Crystal  Symmetry  Functional  Logarithmic volume derivative of the magnetic moment
NiCrTi(AsO4)3  R3c  ML-r2SCAN+U  0.10
NaO6OsSr2  Fm-3m, No. 225  ML-r²SCAN  0.16
NbVMoWS8  P-1  ML-r2SCAN+rVV10  0.91
Cl6CoSc  C2, No. 5  ML-r2SCAN+U  0.05
Ag2CoF5  Pbam  ML-r2SCAN+U+rVV10  0.04
MnPTe4  P2/m, No. 10  ML-r2SCAN+rVV10  0.56
AgFe3  Pm-3m, No. 221  ML-r²SCAN  0.42
Cs2F6FeLi  Fm-3m, No. 225  ML-r2SCAN+U  -0.01